ML estimates for possibly hypothetical materials (not calculations):

Task: estimate the ML-r2SCAN+rVV10 result for Pb₄La₂O₇ in No. 2.
Answer: E_coh (SOC) 4.96 eV/atom

Task: estimate the ML-DFT (r2SCAN) result for Cs₃Li₂IrMg₆ in No. 12.
Answer: E_coh (SOC) 1.85 eV/atom

Q: What does ML-DFT (r2SCAN) give for La₃HfAl₆Ga₂Pd₁₈ in No. 186?
A: The E_coh (SOC) is 4.84 eV/atom.

Task: estimate the ML-DFT (r2SCAN) result for Ca₂Pd₃Cu in No. 166.
Answer: E_coh (SOC) 4.06 eV/atom

Task: estimate the ML-DFT (r2SCAN) result for Rh₂S₃ in No. 167.
Answer: E_coh (SOC) 4.49 eV/atom

Task: estimate the ML-DFT (r2SCAN) result for Tm₄Ir₇Ge₆ in No. 229.
Answer: E_coh (SOC) 5.90 eV/atom

Task: estimate the ML-r2SCAN+rVV10 result for Cr₂Te₃ in No. 11.
Answer: E_coh (SOC) 3.24 eV/atom

Task: estimate the ML-DFT (r2SCAN) result for TiTaIr in No. 63.
Answer: E_coh (SOC) 6.86 eV/atom

Q: What does ML-DFT (r2SCAN) give for FeGeS in No. 129?
A: The E_coh (SOC) is 3.96 eV/atom.

Task: estimate the ML-DFT (r2SCAN) result for Ba3Al11Pt2Rh5Au2 in P4bm.
Answer: E_coh (SOC) 4.77 eV/atom

Task: estimate the ML-r2SCAN+rVV10 result for CsZnBr₃ in No. 152.
Answer: E_coh (SOC) 2.77 eV/atom

Q: What does ML-DFT (r2SCAN) give for BaAu₂Cd₅ in No. 166?
A: The E_coh (SOC) is 2.18 eV/atom.